# Learned estimates of DFT results for possibly hypothetical materials (not calculations)

We ran ML-HSE06 hybrid DFT on trigonal Ag₂CrS₂F (P-3m1, trigonal) and found that its ε_inf is 7.8.
We ran ML-r2SCAN meta-GGA on Ca6Al2Cu3Si3 (I-4m2) and found that its intraband plasma frequency is 2.5 eV.
When monoclinic Sr₁₆Ca₇MnO₂₈ (P2₁, monoclinic) is calculated with ML-r2SCAN+U, the predicted electronic band gap is 1.6 eV.
We ran ML-HSE06 hybrid DFT on an Al-for-Zn substitution in monoclinic Zn₂Si₂AsP₃ (C2, monoclinic) (remark: further charges may be stable) and found that its transition level ε(0/+) measured from the VBM is 1.9 eV.